Estimated by a model fitted to DFT

1. Pm-3m SmRh(100) on Imma BaAg2(011): surrogate r2SCAN+rVV10 interface separation energy 2.06 J/m²
2. P6/mmm MgB2(10-11) on Im-3m Mo(100): surrogate r2SCAN+rVV10 interface separation energy 4.04 J/m²
3. film of tetragonal NbPd3(001) on monoclinic TaON(111): surrogate r2SCAN+rVV10 (remark: this method failed a lab check: work of separation) interface separation energy 2.82 J/m²
4. film of orthorhombic SnS(100) on monoclinic V2O5(001): surrogate r2SCAN+rVV10 interface separation energy 0.48 J/m²